Cs2KBr3 [P-3m1] was studied in ML-r2SCAN+rVV10, where its electron effective mass equals 0.4 m_e.
VP₄O₁₂ [C2/c, #15] was studied in ML-r2SCAN+U, where its bulk modulus equals 33 GPa.
Interstitial Ag diffusion in CaAgAuSn [F4̄3m, #216] (path: the easiest) was studied in ML-r2SCAN on a learned potential's paths, where its migration barrier equals 0.0 eV.
The (011̄2) facet of Ba₃CoNb₂O₉ [P3̄m1, #164] was studied in ML-r2SCAN meta-GGA, where its ionization potential equals 4.2 eV.
Within ML-r2SCAN meta-GGA, C and S on each other's sites in B₂CS [Pmc2₁, #26] (charge: 0) is found to have an energy to exchange two nearby atoms of 2.5 eV.
Within ML-r2SCAN+rVV10, amorphous Hf0.39Zn0.28Ga0.19Sn0.14O1.625 (remark: a learned potential made the glass) is found to have a Young's modulus of 124 GPa.
Fm-3m KF(100) on C2/c CaAl4O7(100) was studied in ML-r2SCAN+rVV10 with HSE06 band edges, where its valence offset (film less substrate) equals -1.9 eV.
Interstitial Pd diffusion in Ca₂PdAuAs₂ [P6̄m2, #187] (path: the easiest) was studied in ML-r2SCAN on a learned potential's paths, where its migration barrier equals 0.5 eV.
Within ML-r2SCAN+rVV10, KCl (100) [Fm3̄m] covered by HfTe₃ (101̄) [P2₁/m] (remark: this method failed a lab check) is found to have a work of separation of 0.2 J/m².
Within ML-r2SCAN on a learned potential's paths, interstitial Hf diffusion in Hf₃Si [P4̄m2, #115] (path: the easiest) is found to have a migration barrier of 0.3 eV.
the LaScO₃/BaSnO₃ heterojunction (substrate: LaAl₀.₅Ga₀.₅O₃(001)) was studied in an ML model of a dielectric-dependent hybrid + SOC (remark: this method failed a lab check), where its electron barrier from the first layer into the second equals -3.1 eV.
The (0001) facet of BaMg₅In₂SnWO₁₄ [R3m, #160] was studied in ML-r2SCAN+rVV10, where its ionization potential equals 4.7 eV.
Rh₂Sb/AlN (0001) was studied in ML-r2SCAN meta-GGA, where its interface energy equals 2.3 J/m².
MgSc₂SnO₆ [I4₁md, #109] was studied in ML-HSE06 hybrid DFT, where its predicted band gap equals 4.6 eV.
Within ML-r2SCAN with hybrid band edges, amorphous Al₀.₅Ga₀.₅O₀.₉₁P₀.₃₉/GaN (remark: a learned potential made the glass; this method failed a lab check) is found to have an electron barrier of 1.5 eV.
1L-antimonene contacted by W (110) was studied in ML-r2SCAN+rVV10, where its unrelaxed work of separation equals 1.9 J/m².
Within ML-r2SCAN, quasi-harmonic to first order, Tc₂Al₃Nd [P4mm, #99] is found to have a mean linear thermal expansion at 300 K by r2SCAN of 9 10⁻⁶/K.
Within ML-r2SCAN+rVV10, 1L-h-BN contacted by AuIn₂ (111) is found to have a unrelaxed work of separation of 0.3 J/m².
Mg_Ga in GaN [P6₃mc, #186] was studied in ML-HSE06 hybrid DFT (remark: further charges may be stable), where its transition level above valence band (0/-1) equals 0.2 eV.
Within ML-HSE06 hybrid DFT, Ba₅(AsO₄)₃F [R3̄c, #167] is found to have a predicted band gap of 6.2 eV.
The (110) facet of NiO [P4₂/mmc, #131] was studied in ML-r2SCAN meta-GGA, where its surface energy equals 1.2 J/m2.
Ca₅As₈ [C2/m, #12] was studied in ML-r2SCAN meta-GGA, where its bulk modulus equals 48 GPa.
Within ML-r2SCAN+D3, amorphous Se₀.₄₉Sb₀.₃S₀.₂₁ (remark: a learned potential made the glass) is found to have a formation energy of -0.1 eV/atom.
Within ML-r2SCAN meta-GGA, the (010) facet of Yb₂VZnBPd₃ [Cm, #8] is found to have a work function of 3.7 eV.